Estimates for ideal, clean interfaces

| formula | functional | remark | work of separation [J/m²] |
|---|---|---|---|
| ScRh3(100)/hexagonal GaN(10-10) | ML-predicted r2SCAN+rVV10 | this method failed a lab check: work of separation | 2.81 |
| HfS2(0001)/AlAsO4(0001) | ML-predicted r2SCAN+rVV10 | - | 0.38 |
| ZrN(100)/ZrS(001) | ML-predicted r2SCAN+rVV10 | - | 1.16 |
| Sn(110)/Xe(100) | ML-predicted r2SCAN+rVV10 | this method failed a lab check: work of separation | 0.18 |
| Ta(100)/TlAgTe(001) | ML-predicted r2SCAN+rVV10 | this method failed a lab check: work of separation | 2.15 |
| RuAl(110)/IrGe(001) | ML-predicted r2SCAN+rVV10 | - | 3.28 |
| NbIr(101)/ScRh3(111) | ML-predicted r2SCAN+rVV10 | - | 4.96 |
| Pnma Pd3B(001) on Cmce CoGe2(201) | ML-predicted r2SCAN+rVV10 | - | 2.81 |
| ThRh3(100)/Nb4N5(100) | ML-predicted r2SCAN+rVV10 | - | 3.31 |
| Bi2MoO6(100)/Ag2ZnSnS4(001) | ML-predicted r2SCAN+rVV10 | - | 0.62 |
| MgSiAs2(001)/CsCl(100) | ML-predicted r2SCAN+rVV10 | - | 0.96 |
| Ni3P(110)/CaMg2As2(0001) | ML-predicted r2SCAN+rVV10 | this method failed a lab check: work of separation | 1.33 |
| Co2MnGa(110)/SrHg(110) | ML-predicted r2SCAN+rVV10 | - | 2.22 |
| Fm-3m Au(111) on P4/mbm V3B2(100) | ML-predicted r2SCAN+rVV10 | - | 3.57 |
| FePd(101)/CuBS2(110) | ML-predicted r2SCAN+rVV10 | this method failed a lab check: work of separation | 1.55 |
| SrTiO3(100)/K3OI(100) | ML-predicted r2SCAN+rVV10 | - | 2.48 |